Estimated by a model fitted to DFT

YOF (01-12)/Ca2SnO4 (010) interface by ML-predicted r2SCAN+rVV10 -> work of interfacial separation 1.28 J/m^2
Ir (111)/Ta2GaC (0001) interface by ML-predicted r2SCAN+rVV10 -> work of interfacial separation 6.49 J/m^2
Nb3Pt (110)/FeNi3 (100) interface by ML-predicted r2SCAN+rVV10 -> work of interfacial separation 4.86 J/m^2
ZrPtGe (100)/Cu2HgSiS4 (010) interface by ML-predicted r2SCAN+rVV10 (remark: this method failed a lab check: work of separation) -> work of interfacial separation 2.31 J/m^2
P-3m1 PtSe2(0001) on Pmmn CuTe(001) by ML-predicted r2SCAN+rVV10 -> work of interfacial separation 0.36 J/m^2
HfSi2 (010)/TiGe2 (111) interface by ML-predicted r2SCAN+rVV10 -> work of interfacial separation 2.69 J/m^2
YNi2 (100)/Au (111) interface by ML-predicted r2SCAN+rVV10 -> work of interfacial separation 3.06 J/m^2
Zr (0001) on top of HfSiO4 (101) (zircon structure) by ML-predicted r2SCAN+rVV10 (remark: this method failed a lab check: a work of adhesion's change between two substrates) -> work of separation (WoS) 2.17 J/m^2
Bi(0001) on KCl(110) (rock salt structure) by ML-predicted r2SCAN+rVV10 (remark: this method failed a lab check: a work of adhesion's change between two substrates) -> work of separation (WoS) 0.23 J/m^2
Pt(001) on TiO2(110) (brookite structure) by ML-predicted r2SCAN+rVV10 (remark: this method failed a lab check: a work of adhesion's change between two substrates) -> work of separation (WoS) 1.07 J/m^2
Fm-3m TaC(100) on Pm-3m MgAu(100) by ML-predicted r2SCAN+rVV10 -> work of interfacial separation 2.78 J/m^2
ErAs (100)/BaCl2 (100) interface by ML-predicted r2SCAN+rVV10 (remark: this method failed a lab check: work of separation) -> work of interfacial separation 0.58 J/m^2
AlB2 (10-11)/Na (100) interface by ML-predicted r2SCAN+rVV10 -> work of interfacial separation 1.19 J/m^2
LaRu2 (111)/Nb (110) interface by ML-predicted r2SCAN+rVV10 -> work of interfacial separation 2.95 J/m^2
RuO2 (100)/YIr2 (110) interface by ML-predicted r2SCAN+rVV10 -> work of interfacial separation 3.31 J/m^2
BaWO4 (001)/NaYS2 (10-14) interface by ML-predicted r2SCAN+rVV10 -> work of interfacial separation 0.89 J/m^2